Estimates from a network trained on simulations for materials that may not exist:

Crystal	Symmetry	Case	Method	Remark	Result
CsLi2As	I41/amd, no. 141	barium substituting for cesium (Ba_Cs)	an ML model of the study of a defect (r2SCAN, against HSE06's band edges)	further charges may be stable	energy of formation of the defect with the Fermi energy at the gap centre, in the growth limit that favours it 0.04 eV
(001)-oriented Ba2SrIr surface	Immm, no. 71	-	ML-r2SCAN+rVV10	-	work function 2.40 eV
GeAt16Pb7	Cm, no. 8	evaluated at temperature T = 300 K	ML-r2SCAN+rVV10	-	κ_lat without phonon-isotope scattering 0.299 W m⁻¹ K⁻¹
PbTiO3–LaAlxGa1−xO3 (x = 0.5) heterointerface, pseudomorphic on LaAl0.5Sc0.5O3(001)	-	-	an ML model of a dielectric-dependent hybrid + SOC	this method failed a lab check	conduction-band offset (LaAl0.5Ga0.5O3 minus PbTiO3) 2.09 eV
CaBi2/Ge (110)	-	-	ML-r2SCAN with HSE06 band edges	this method failed a lab check	barrier height ΦBn 0.64 eV
Sn (100)/single-layer PdSe2 contact	-	-	ML-r2SCAN+rVV10	-	unrelaxed separation energy per unit area 0.55 J m-2
In2Ga3Sb3P2	Cc, no. 9	-	ML-r2SCANh	-	static k value 14.5
Zr6FeAl2/Si (100)	-	-	ML-DFT (r2SCAN)	-	interface energy per unit area -0.34 J m-2
amorphous W65B31Nb4	-	-	ML-DFT (r2SCAN)	a learned potential made the glass	ΔEf 0.08 eV atom⁻¹
magnesium telluride	P3m1, no. 156	tellurium-on-magnesium antisite defect (Te_Mg)	ML-hybrid DFT (HSE06)	further charges may be stable	acceptor ionization energy (0/1-) 1.96 eV
Sr5GeTe3	Cmcm	(111) surface	ML-DFT (r2SCAN)	-	E_vac − E_VBM 2.77 eV
RaBi2O4	R-3m, no. 166	-	ML-r2SCAN and r2SCAN+rVV10	-	static k value 12.4
MgMnF4	C2/c, no. 15	-	ML-r2SCAN+U	-	mh* 14.7 mₑ
PbHg2GaSe4	I-42m, no. 121	neutral vacant lead site (Va_Pb), Pb-rich growth conditions	ML-DFT (r2SCAN)	-	E_form 0.76 eV
Sr2Ca4In3B2N6	P21/m	-	ML-r2SCAN, from the Fermi surface	-	mean plasma energy ħω_p 2.37 eV
gallium	I41/amd, no. 141	isolated Si impurity	ML-DFT (r2SCAN)	-	enthalpy of solution from the pure element 0.76 eV
glassy 93.6SiO2·6.4Y2O3	-	-	ML-DFT (r2SCAN)	a learned potential made the glass	formation energy E_f -3.01 eV atom⁻¹
P63/mmc Hf(0001) on R-3m NaN3(01-12)	-	-	ML-r2SCAN+rVV10	this method failed a lab check	interfacial work of separation 2.74 J m-2
Sr3LaSnCrO8	Amm2, no. 38	-	ML-r2SCAN+U	-	bulk elastic modulus 142 GPa
CaZnOTe	I4122	-	ML-PBE0	-	formation enthalpy -1.70 eV atom⁻¹
glassy Si16C68H16 (at.%, 2.290 g/cm3)	-	-	ML-r2SCAN+rVV10	a learned potential made the glass	elastic modulus 191 GPa
Ti2Ag4Se3S3	P1, no. 1	titanium-on-selenium antisite defect (Ti_Se)	ML-DD-RSH-CAM	further charges may be stable	acceptor ionization energy (0/1-) 1.16 eV
(112)-oriented CaCu2Sb2 surface	P4/nmm, no. 129	-	ML-DFT (r2SCAN)	-	ΔE_H2O* (r2SCAN) -0.82 eV
Hg3ZnSe4	I-42m, no. 121	-	ML-vdW-DF3-opt2	-	predicted energy gap 0.00 eV
Ag2CdO4	I41/a	F on O's site	ML-r2SCAN with HSE06 band edges	further charges may be stable	E(1+/0) - E_VBM 1.67 eV
Hg4Ni3Mn3Nb2O16	P1, no. 1	-	ML-r2SCAN+U	-	bulk elastic modulus 110 GPa
CaGeS6	F-43m, no. 216	niobium substituting for germanium (Nb_Ge)	ML-r2SCAN+rVV10 with HSE06 band edges	further charges may be stable	E(1+/0) - E_VBM 1.42 eV
Hf2Cu3Ga3	Pmmm, no. 47	-	ML-DFT (r2SCAN)	-	bare plasma frequency ωpl 4.91 eV
(20-1)-oriented double perovskite NiMnSc2O6 surface	-	-	ML-DFT (r2SCAN)	-	specific surface energy 1.72 J m-2
Sr3MgTe4	Pnnm, no. 58	-	ML-r2SCAN and r2SCAN+rVV10	-	static k value 12.2
TiZn2/ZnO (10-10)	-	-	ML-r2SCAN with HSE06 band edges	this method failed a lab check	barrier height ΦBn -0.29 eV
Li3(O2)F	R-3m, no. 166	-	ML-DFT (r2SCAN)	-	electron effective mass m* 0.91 mₑ